Estimated by a model fitted to DFT

zinc-blende GaAs, substitutional Fe on the Ga site and the Ga vacancy side by side by ML-HSE06 (remark: shallow levels aren't counted) -> 0/-1 level below the conduction band minimum 1.03 eV
hexagonal GaN, Si_Ga-V_Ga pair by estimated HSE06 (remark: shallow levels aren't counted) -> charge transition level (+1/0) below the conduction band minimum 2.24 eV
monoclinic hafnium oxide, vanadium interstitial defect complexed with a vacancy on the O sublattice by surrogate DFT-HSE06 (remark: shallow levels aren't counted) -> transition level below conduction band (+4/+3) 3.24 eV
β-Ga2O3 (C2/m), Mo atom occupying a Ga site paired with Mo replacing a Ga atom by ML-predicted HSE06 (remark: shallow levels aren't counted) -> +4/+3 transition level relative to the CBM (downward) 2.67 eV
bulk hexagonal BN, Sc on B's site next to interstitial Li by surrogate HSE06 (remark: shallow levels aren't counted) -> transition level below conduction band (0/-1) 0.63 eV
c-Si, complex of a V_Si vacancy and a sodium atom at an interstitial site by ML-HSE06 (remark: shallow levels aren't counted) -> ε(-1/-2) measured down from the conduction band edge 0.14 eV
hafnon (HfSiO4), one Re atom in place of a host Si atom directly beside the C-on-Si substitution by ML-predicted HSE06 (remark: shallow levels aren't counted) -> energy of the -1/-2 transition below the conduction band bottom 1.67 eV
zinc-blende SiGe (F-43m), Ni atom at an interstitial site beside a Ge vacancy, an ordered alloy by ML-HSE06 (remark: shallow levels aren't counted) -> CBM-referenced depth of ε(0/-1) 0.76 eV